Estimates, from a fitted model

For each compound: ML-estimated bulk modulus [GPa]; ML-estimated highest zone-centre phonon frequency [cm⁻¹]
Cu2MnSi0.2Ga0.8 | 110 270
Ca2Pd3O8 | 126 610
rubidium strontium fluoride | 42.7 320
Ta4P3 | 191 420
iron pernitride | 233 950
Cu3Ir | 186 250
trifluoroarsine | 9.1 690
Ca4CuSb4MoO17 | 105 860
La2PdO5 | 132 640
C3H5Mg4O15Si2 | 59 2800
Hf0.9Zr0.1Co3 | 183 260
BaPdO3 | 87 590
Mn3.2Sn0.8 (P6_3/mmc) | 74 240
Eu0.04Pr0.96 | 28.4 130
Nb0.3V0.7N | 279 500
Eu0.75Na0.25 | 10.4 120